Estimates for ideal, clean interfaces

Task: estimate the estimated r2SCAN+rVV10 result for CsCl-type YbPd(111) deposited on β-Mo2N(001).
Answer: interfacial work of separation 2.88 J/m2

Q: What does estimated r2SCAN+rVV10 give for CaCu5-type ThIr5(11-21) deposited on tetragonal trinickel phosphide (101)?
A: The interfacial work of separation is 4.18 J/m2.

Task: estimate the estimated r2SCAN+rVV10 result for CsCl-type SmRh(100) deposited on cubic titanium nitride (100).
Answer: interfacial work of separation 2.62 J/m2

Q: What does estimated r2SCAN+rVV10 give for monoclinic vanadium pentoxide (001) deposited on trigonal neodymium oxyselenide (0001)?
A: The interfacial work of separation is 0.89 J/m2.

Q: What does estimated r2SCAN+rVV10 give for B2 PrMg(110) deposited on cubic lanthanum nitride (100) (remark: this method failed a lab check: work of separation)?
A: The interfacial work of separation is 1.17 J/m2.

Q: What does estimated r2SCAN+rVV10 give for P6/mmm NbAu2(10-10) on Fm-3m Ni(110)?
A: The interfacial work of separation is 4.86 J/m2.

Q: What does estimated r2SCAN+rVV10 give for P4/mbm V3B2(100) on Fm-3m Cu(111)?
A: The interfacial work of separation is 4.13 J/m2.

Q: What does estimated r2SCAN+rVV10 give for cubic zirconium carbide (100) deposited on cubic Li2AgSb(100) (remark: this method failed a lab check: work of separation)?
A: The interfacial work of separation is 1.26 J/m2.

Task: estimate the estimated r2SCAN+rVV10 result for fcc aluminum(111) deposited on rhombohedral barium hexafluorogermanate (11-20) (remark: this method failed a lab check: work of separation).
Answer: interfacial work of separation 0.31 J/m2

Task: estimate the estimated r2SCAN+rVV10 result for half-Heusler lithium zinc phosphide (110) deposited on orthorhombic bismuth indate (010).
Answer: interfacial work of separation 1.3 J/m2

Q: What does estimated r2SCAN+rVV10 give for B2 ErMg(100) deposited on tetragonal dimolybdenum boride (001)?
A: The interfacial work of separation is 3.88 J/m2.

Task: estimate the estimated r2SCAN+rVV10 result for Pbcn Mo2C(101) on P63/mmc Ho(0001).
Answer: interfacial work of separation 3.97 J/m2

Q: What does estimated r2SCAN+rVV10 give for Pm-3m Ca3SnO(110) on P-4m2 AlInP2(100) [zincblende (110)]?
A: The interfacial work of separation is 1.14 J/m2.

Q: What does estimated r2SCAN+rVV10 give for cubic zirconia(111) deposited on trigonal lanthanum oxysulfide (0001)?
A: The interfacial work of separation is 0.98 J/m2.

Task: estimate the estimated r2SCAN+rVV10 result for P6222 NbSi2(10-11) on R-3c GaF3(01-12) (remark: this method failed a lab check: work of separation).
Answer: interfacial work of separation 0.97 J/m2

Task: estimate the estimated r2SCAN+rVV10 result for tetragonal CoPt(100) deposited on orthorhombic hafnium pentatelluride (021).
Answer: interfacial work of separation 1.83 J/m2

Task: estimate the estimated r2SCAN+rVV10 result for orthorhombic palladium monosilicide (101) deposited on orthorhombic LaRh(001).
Answer: interfacial work of separation 2.55 J/m2

Task: estimate the estimated r2SCAN+rVV10 result for the Ga-terminated Ti2GaC(0001)/copper(001) interface (remark: this method has passed no lab check, and failed one on pairs that react).
Answer: interfacial work of separation 3.19 J/m2

Q: What does estimated r2SCAN+rVV10 give for rhombohedral NaInS2(10-14) deposited on monoclinic copper germanium sulfide (010)?
A: The interfacial work of separation is 0.55 J/m2.

Task: estimate the estimated r2SCAN+rVV10 result for tetragonal barium titanate (110) deposited on cubic aluminum arsenide (110).
Answer: interfacial work of separation 1.66 J/m2

Task: estimate the estimated r2SCAN+rVV10 result for fcc gold(110) deposited on cubic barium telluride (100) (remark: this method failed a lab check: work of separation).
Answer: interfacial work of separation 1.06 J/m2

Q: What does estimated r2SCAN+rVV10 give for Fm-3m YSe(100) on Fm-3m Li2S(110) (remark: this method failed a lab check: work of separation)?
A: The interfacial work of separation is 0.46 J/m2.

Task: estimate the estimated r2SCAN+rVV10 result for Pnma BaCeO3(001) on I-42d CdSnAs2(110).
Answer: interfacial work of separation 1.2 J/m2

Task: estimate the estimated r2SCAN+rVV10 result for hexagonal hafnium(0001) deposited on cubic germanium(111) (remark: this method failed a lab check: work of separation).
Answer: interfacial work of separation 3.07 J/m2